PdSe2 monolayer supported on TiC (100) by ML-r2SCAN+rVV10 with HSE06 band edges (remark: this method failed a lab check) => φBn 0.93 eV
h-BN monolayer supported on Sn (101) by ML-r2SCAN+rVV10 with HSE06 band edges (remark: this method failed a lab check) => φBn 2.82 eV